Estimates, from a fitted model

Columns: ML-estimated band gap [eV]; ML-estimated volume per atom [Å³]; ML-estimated shear modulus μ [GPa]; ML-estimated bulk modulus [GPa]; ML-estimated coefficient of linear thermal expansion [10⁻⁶/K]
Cs₁.₆Rb₀.₄MgSn₃Se₈ (P2₁2₁2₁, #19), 1.97, 32.9, 9.7, 17.1, 20
SrMn₂O₂, 1.13, 14.24, 55, 86, 15
K2.92Cs0.08NdBr6, 4.82, 36.9, 6.8, 13.6, 35
Dy₃GaSe₆ (Cmc2₁, #36), 2.05, 25.3, 27.8, 63, 12
ErAl(SbO4)2, 3.99, 11.40, 95, 191, 5.1
In₀.₆₂Cu₀.₆₃₅Ge₀.₃₇₅P₀.₂S₁.₈, 1.77, 21.1, 26.2, 58, 9
GaSb₄Se₈, 1.08, 27.1, 14.6, 33.9, 16
AlSnSbTe₄, 0.61, 31.7, 16.1, 26.3, 17
Sb₅BrO₇, 2.87, 18.31, 19.6, 30.1, 17
HgTa₄O₁₁, 3.87, 12.29, 44.5, 190, 5.2
LaSeCl, 2.59, 25.9, 30.1, 62, 16
KNb0.84Ta0.16O3, 3.24, 13.34, 60, 124, 8
Sb₄Te₅W₂S₈, 0.84, 26.2, 14.4, 27.9, 15
AgTbSe₂, 1.69, 24.8, 24.2, 56, 13
Nb₀.₉₂V₀.₀₈Cu₃Se₄, 2.02, 22.3, 22.4, 37.9, 12
GaAs₀.₈Sb₀.₂, 0.96, 23.8, 42.8, 70, 6.2
RuSi2, 0.83, 13.81, 114, 199, 7.2
Na₀.₉₇K₀.₀₃NdS₂, 3.46, 24.3, 28.1, 44.6, 17
MnFe₂S₄, 0.77, 17.34, 29.1, 61, 16
Ba₂FeSc₀.₉Ga₀.₁O₅, 2.45, 15.28, 52, 112, 10
AlSiS₃, 3.43, 19.77, 23.8, 41.6, 12
SbBi₂Te₄, 0.16, 33.3, 19.1, 37.4, 16
BaAg2GeTe4, 0.93, 31.6, 12.7, 30.1, 17
CoBr₁.₉₄I₀.₀₆, 3.73, 25.7, 8.6, 15.9, 23